Surrogate-model predictions

1. monoclinic HfO2 (P21/c), vacancy of O next to interstitial N: ML-predicted DFT-HSE06 (remark: shallow levels aren't counted) (-/3-) transition level above the valence band 5.23 eV
2. rutile germania (P42/mnm), Cu_Ge-Na_i: surrogate DFT-HSE06 (remark: shallow levels aren't counted) (-/2-) double acceptor level above the valence band 1.81 eV
3. magnesia, B_Mg-C_O: ML-estimated DFT-HSE06 (remark: shallow levels aren't counted) (7+/5+) transition level above the valence band 0.21 eV
4. rhombohedral LAO, Lu_Al-Mo_Al: ML-predicted DFT-HSE06 (remark: shallow levels aren't counted) (2+/+) double donor level above the valence band 2.92 eV
5. cubic boron nitride, Hf_B-Mo_B: ML-DFT-HSE06 (remark: shallow levels aren't counted) (4+/3+) transition level above the valence band 0.35 eV
6. HfSiO4 (I41/amd), Si on Hf's site next to Sn on Si's site: ML-estimated DFT-HSE06 binding energy of the complex (positive = bound) for (Si_Hf–Sn_Si)⁻ formed from Si_Hf⁻ + Sn_Si⁰ 0.85 eV
7. aluminum nitride, B_i migration, charge state +1: ML-estimated DFT-r2SCAN migration barrier 1.25 eV
8. wurtzite GaN (P63mc), Y on Ga's site next to a vacancy of Ga: estimated DFT-HSE06 binding energy of the complex (positive = bound) for (Y_Ga–V_Ga)⁻ formed from Y_Ga⁰ + V_Ga⁻ 0.53 eV
9. zinc(II) oxide, S_O-Sn_Zn: ML-estimated DFT-HSE06 (remark: shallow levels aren't counted) (2+/+) double donor level above the valence band 2.37 eV
10. beta-gallium(III) oxide, In_Ga-Cl_i: ML-predicted DFT-HSE06 (remark: shallow levels aren't counted) (+/0) donor level below the conduction band 1.49 eV
11. anatase (titania), N_O-Li_i: ML-estimated DFT-HSE06 (remark: shallow levels aren't counted) (6+/0) transition level above the valence band 2.06 eV
12. ordered crystalline IGZO, Ti_i migration, charge state +3: ML-predicted DFT-HSE06 migration barrier 1.36 eV
13. alpha-aluminum oxide, Be_Al-Fe_Al: estimated DFT-HSE06 binding energy of the complex (positive = bound) for (Be_Al–Fe_Al)⁻ formed from Be_Al⁻ + Fe_Al⁰ 0.21 eV
14. sinoite (disilicon dinitride oxide), Mn_Si-Sr_Si: surrogate DFT-HSE06 binding energy of the complex (positive = bound) for (Mn_Si–Sr_Si)³⁻ formed from Mn_Si⁻ + Sr_Si²⁻ -0.93 eV
15. ordered ferroelectric HZO, Se_i migration, charge state 0: ML-predicted DFT-r2SCAN migration barrier 0.97 eV
16. monoclinic zirconium dioxide (P21/c), Ti_Zr-Be_i: estimated DFT-HSE06 (remark: shallow levels aren't counted) (2+/+) double donor level above the valence band 3.1 eV
17. bixbyite scandia, Re_i migration, charge state +3: estimated DFT-HSE06 migration barrier 2.37 eV
18. diamond-cubic Ge (Fd-3m), B on Ge's site next to interstitial Ni: ML-predicted DFT-HSE06 (remark: shallow levels aren't counted) (0/-) acceptor level above the valence band 0.12 eV
19. gallium(III) phosphide, Be_Ga-V_P: estimated DFT-HSE06 binding energy of the complex (positive = bound) for EF = Ev + Eg/2 0.83 eV
20. β-silicon nitride, O_N-Sc_Si: ML-predicted DFT-HSE06 binding energy of the complex (positive = bound) for neutral defects 5.25 eV
21. ZnTe (F-43m), S migration by the vacancy mechanism, zinc-blende, on Te's site, paired with a vacancy of Te, charge +2: ML-estimated DFT-HSE06 migration barrier 1.47 eV
22. wurtzite beryllia, Pd_i migration, charge state +2: ML-estimated DFT-r2SCAN migration barrier 1.33 eV
23. tungstenite (tungsten disulphide) (P63/mmc), Nb_W-Sn_W: surrogate DFT-HSE06 binding energy of the complex (positive = bound) for (Nb_W–Sn_W)⁻ formed from Nb_W⁻ + Sn_W⁰ -0.12 eV
24. orthorhombic yttrium trifluoride, Cr_i migration, charge state +3: estimated DFT-HSE06 migration barrier 1.81 eV
25. hexagonal lanthana (P-3m1), Nb_La-V_La: ML-predicted DFT-HSE06 binding energy of the complex (positive = bound) for EF = Ev + Eg/2 1.18 eV
26. bixbyite indium(III) oxide, Si_In-C_i: estimated DFT-HSE06 binding energy of the complex (positive = bound) for (Si_In–C_i)⁺ formed from Si_In⁺ + C_i⁰ 1.61 eV
27. cubic diamond (carbon), Ge_C-Pt_C: ML-DFT-HSE06 (remark: shallow levels aren't counted) (-/2-) double acceptor level above the valence band 4.39 eV
28. rhombohedral yttrium oxyfluoride, Cr_i migration, charge state +3: ML-estimated DFT-r2SCAN migration barrier 1.77 eV
29. zinc-blende ZnS (F-43m), Cd_Zn-W_Zn: ML-predicted DFT-HSE06 (remark: shallow levels aren't counted) (0/-) acceptor level above the valence band 3.04 eV
30. nickel, V_Ni-mediated O_Ni diffusion: surrogate DFT-r2SCAN migration barrier 1 eV
31. α-quartz silicon dioxide (P3221), Zn_Si-F_i: ML-estimated DFT-HSE06 (remark: shallow levels aren't counted) (+/0) donor level above the valence band 0.68 eV
32. calcium fluoride (Fm-3m), As_F-V_Ca: estimated DFT-HSE06 binding energy of the complex (positive = bound) for (As_F–V_Ca)⁴⁺ formed from As_F⁴⁺ + V_Ca⁰ 5.61 eV